# Approximate values from a learned model for materials that may not exist (not calculations)

- Nd₂O₂(CN₂) (P3̄m1): ML-r²SCAN0 (remark: 4f levels left out) predicted band gap 6.18 eV